Machine-learning estimates, not calculations

| Formula | Symmetry | Case | Theory | Remark | Result |
|---|---|---|---|---|---|
| C | Fd-3m, no. 227 | Sn–F complex (Sn_C–F_i) | surrogate HSE06 | shallow levels aren't counted | (0/-1) CTL above the VBM 1 eV |
| zinc-blende AlAs | F-43m, no. 216 | Mn–K complex (Mn_Al–K_i) | surrogate HSE06 | - | Eb for (Mn_Al–K_i) (q = +1) from Mn_Al (q = 0) + K_i (q = +1) (> 0 is attractive) 0.27 eV |
| polar orthorhombic HfO2 | Pca2_1, no. 29 | Cd–H complex (Cd_Hf–H_i) | estimated HSE06 | shallow levels aren't counted | (0/-1) CTL below the CBM 5.12 eV |
| beta-Ga2O3 | C2/m | Cu on Ga's site next to Sn on Ga's site | ML-HSE06 | - | Eb for neutral pair from neutral constituents (> 0 is attractive) 2.94 eV |